monoclinic CaLa7(As2O7)4 (C2)
functional: ML-r²SCAN
ΔHf: -2.52 eV/atom

hexagonal Sr6Li9Ca2MgBi9 (P63/mcm)
functional: ML-r2SCAN+rVV10
ΔHf: -0.92 eV/atom